Compound; Space group; Theory; Remark; Electronic band gap at the r2SCAN level without SOC [eV]
CsTlHSI; P3; ML-r2SCAN meta-GGA; -; 2.41
CsTl3(SeO4)2; I-4; ML-r2SCAN meta-GGA; -; 3.79
BaSe2; C2/c; ML-r2SCAN meta-GGA; -; 1.04
RbNa2In3As6O21; I-4; ML-r2SCAN meta-GGA; -; 3.21
BH7C5N3; P-1; ML-r2SCAN meta-GGA; -; 4.35
ordered BaSe0.5S0.5; I4_1/amd; ML-r2SCAN meta-GGA; -; 2.42
TbMg3InS6; R3; ML-r2SCAN meta-GGA; 4f levels left out; 2.57
Se5H9Br3O2; I4_1/amd; ML-r2SCAN meta-GGA; -; 1.95
Cs3K2AuSn2; R-3m; ML-r2SCAN meta-GGA; -; 0.75
LaDyAs4O9; P-1; ML-r2SCAN meta-GGA; 4f levels left out; 3.73
Cs2RbInI4; P2/m; ML-r2SCAN meta-GGA; -; 3.26
SbCe2Cl5; C2/c; ML-r2SCAN meta-GGA; -; 1.13
Zr2Al6Zn3Te2Se6S4; P-1; ML-r2SCAN meta-GGA; -; 0.61
ordered In0.25Al0.75Sb; Pmn2_1; ML-r2SCAN meta-GGA; -; 1.19
La2MgTe4; Fd-3m; ML-r2SCAN meta-GGA; -; 1.08
SrGeTeSe; Pmm2; ML-r2SCAN meta-GGA; -; 0.75